Estimated by a model fitted to DFT

## MnPt(001) (P4/mmm)/ZnRh2O4(110) (Fd-3m) interface
ML-r2SCAN+rVV10 results
remark: this method failed a lab check: work of separation
work of separation: 4 J/m²

## Mo(110) (Im-3m)/CaMg2Bi2(0001) (P-3m1) interface
ML-r2SCAN+rVV10 results
remark: this method failed a lab check: work of separation
work of separation: 1.89 J/m²

## Zr5Te4(100) (I4/m)/ZrB12(110) (Fm-3m) interface
ML-r2SCAN+rVV10 results
work of separation: 1.83 J/m²

## Cmcm HfSi2(010) on R-3m Sr2NBr(0001)
ML-r2SCAN+rVV10 results
remark: this method failed a lab check: work of separation
work of separation: 0.56 J/m²

## HoTl(100) (Pm-3m)/Ir2Si(010) (Pnma) interface
ML-r2SCAN+rVV10 results
work of separation: 4.04 J/m²

## TaC(100) (Fm-3m)/MgCu2(100) (Fd-3m) interface
ML-r2SCAN+rVV10 results
work of separation: 2.24 J/m²

## Ru7B3(10-10) (P63mc)/Li2ZrF6(10-10) (P-31m) interface
ML-r2SCAN+rVV10 results
remark: this method failed a lab check: work of separation
work of separation: 0.56 J/m²

## SnO(001) (P4/nmm)/AlP(100) (F-43m) interface
ML-r2SCAN+rVV10 results
work of separation: 0.74 J/m²

## P63/mmc Dy(0001) on R-3m RbHoS2(10-11)
ML-r2SCAN+rVV10 results
remark: this method failed a lab check: work of separation
work of separation: 1.29 J/m²

## P-62m Yb3Si5(10-11) on P-3m1 ZrTe2(0001)
ML-r2SCAN+rVV10 results
work of separation: 0.96 J/m²

## Fm-3m DyH2(111) on P42/mnm Ti2N(110)
ML-r2SCAN+rVV10 results
work of separation: 2.36 J/m²

## TbHg(100) (Pm-3m)/ScS(100) (Fm-3m) interface
ML-r2SCAN+rVV10 results
work of separation: 1.95 J/m²

## Mo3Al2C(100) (P4132)/Pb(100) (Fm-3m) interface
ML-r2SCAN+rVV10 results
work of separation: 2.07 J/m²

## Cr(110) (Im-3m)/NbRuSb(110) (F-43m) interface
ML-r2SCAN+rVV10 results
remark: this method failed a lab check: work of separation
work of separation: 3.71 J/m²

## Li3As(0001) (P63/mmc)/Bi2O2Se(101) (I4/mmm) interface
ML-r2SCAN+rVV10 results
work of separation: 1.15 J/m²

## P63/mmc Ti3Al(0001) on Pmmn Ag3Sn(001)
ML-r2SCAN+rVV10 results
work of separation: 2.92 J/m²

## Fm-3m PbS(110) on R-3m RbLuSe2(10-14)
ML-r2SCAN+rVV10 results
work of separation: 0.56 J/m²

## Fd-3m ScNi2(100) on P212121 Ag2GeO3(001)
ML-r2SCAN+rVV10 results
remark: this method failed a lab check: work of separation
work of separation: 3.4 J/m²

## Pt3Ge(101) (I4/mcm)/CuAu3(100) (Pm-3m) interface
ML-r2SCAN+rVV10 results
work of separation: 3.02 J/m²

## TaRu(101) (P4/mmm)/Ga4GeO8(001) (C2/m) interface
ML-r2SCAN+rVV10 results
remark: this method failed a lab check: work of separation
work of separation: 2.87 J/m²

## CaTi2O4(021) (Cmcm)/MoB(001) (I41/amd) interface
ML-r2SCAN+rVV10 results
work of separation: 3.36 J/m²

## HfSiS(001) (P4/nmm)/V2AlC(0001) (P63/mmc) interface
ML-r2SCAN+rVV10 results
work of separation: 2.81 J/m²

## Cmcm CrB(111) on Fm-3m LaSe(100)
ML-r2SCAN+rVV10 results
work of separation: 1.99 J/m²

## W(111) (Pm-3n)/CaMg2N2(0001) (P-3m1) interface
ML-r2SCAN+rVV10 results
remark: this method failed a lab check: work of separation
work of separation: 2.94 J/m²